At the ML-r2SCAN+rVV10 level, hexagonal Sr(10-11) on hexagonal Ti(0001) (remark: this method failed a lab check) shows an ideal work of separation of 1.86 J/m2. At the ML-r2SCAN+rVV10 level, cubic ThN(111) on Th<sub>5</sub>Al<sub>3</sub>C(10-11) (P6<sub>3</sub>/mcm), coincidence cell 2 (remark: this method failed a lab check) shows an ideal work of separation of 2.66 J/m2. According to ML-r2SCAN+rVV10, cubic HfN(100) on orthorhombic Bi<sub>2</sub>GeO<sub>5</sub>(110), coincidence cell 2 (remark: this method failed a lab check) has an ideal work of separation of 2.15 J/m2. At the ML-r2SCAN+rVV10 level, TiSi<sub>2</sub>(010) (Cmcm) on monoclinic Ba<sub>2</sub>TiO<sub>4</sub>(10-1) (remark: this method failed a lab check) shows an ideal work of separation of 1.36 J/m2. At the ML-r2SCAN+rVV10 level, tetragonal TeO<sub>2</sub>(100) on orthorhombic SrHfO<sub>3</sub>(010) (remark: this method failed a lab check) shows an ideal work of separation of 1.16 J/m2. According to ML-r2SCAN+rVV10, orthorhombic CuSe<sub>2</sub>(101) on cubic BaSnO<sub>3</sub>(110) (remark: this method failed a lab check) has an ideal work of separation of 0.71 J/m2. At the ML-r2SCAN+rVV10 level, R-3m GeSb2Te4(0001) on C2/c LaNbO4(010) (remark: this method failed a lab check) shows an ideal work of separation of 0.33 J/m2. At the ML-r2SCAN+rVV10 level, fluorite-type PtIn<sub>2</sub>(111) on rhombohedral Bi<sub>2</sub>Se<sub>3</sub>(0001) (remark: this method failed a lab check) shows an ideal work of separation of 0.52 J/m2. According to ML-r2SCAN+rVV10, Pnma Sr2Ge(001) on I4/mcm W5Si3(101) (remark: this method failed a lab check) has an ideal work of separation of 2.13 J/m2. According to ML-r2SCAN+rVV10, rhombohedral BaSiF<sub>6</sub>(10-10) on rhombohedral B(01-12) (remark: this method failed a lab check) has an ideal work of separation of 0.68 J/m2. At the ML-r2SCAN+rVV10 level, cubic BaSe(100) on tetragonal ZnSnP<sub>2</sub>(101) (remark: this method failed a lab check) shows an ideal work of separation of 0.51 J/m2. According to ML-r2SCAN+rVV10, monoclinic NbAs<sub>2</sub>(001) on hexagonal AlN(11-20) (remark: this method failed a lab check) has an ideal work of separation of 2.09 J/m2. At the ML-r2SCAN+rVV10 level, P63/mmc NiSb(10-11) on I222 Ag2BaSnS4(001) (remark: this method failed a lab check) shows an ideal work of separation of 1.16 J/m2. At the ML-r2SCAN+rVV10 level, zircon-type ZrSiO<sub>4</sub>(100) on rhombohedral TlBiS<sub>2</sub>(0001) (remark: this method failed a lab check) shows an ideal work of separation of 0.24 J/m2. At the ML-r2SCAN+rVV10 level, tetragonal Zr<sub>2</sub>Ni(110) on tetragonal Si<sub>3</sub>Ge(112) [diamond structure (110)] (remark: this method failed a lab check) shows an ideal work of separation of 3.78 J/m2. At the ML-r2SCAN+rVV10 level, tetragonal Ca<sub>4</sub>As<sub>2</sub>O(001) on cubic BAs(110) (remark: this method failed a lab check) shows an ideal work of separation of 0.55 J/m2.